Estimates, from a fitted model

# ML-estimated atomic volume [Å³]; ML-estimated Debye θ [K]
Mg2AlBrN2, 15.12 483
NdK4P2, 35.4 197
NbMo8C6, 11.42 603
Yb2Ni4Mn3, 15.41 259
Ca2MgSbS6, 22.9 303
NiGaH6, 9.10 355
Li3MnO3, 9.27 598
ZnCrF5·2H2O, 9.77 414
RbErCdTe3, 35.0 144
Li2Cu(CO3)2, 10.40 437
LaGa3H6C6N6O3, 12.63 311
Cs4K2MgGe2O8, 20.0 241
Sr2MnGe2P2O2, 18.78 285
Tl3P12Cu4O36, 13.27 363
MgGa1.98Bi0.02O4, 10.25 608
Rb6W11O36 (space group R-3c, #167), 14.84 294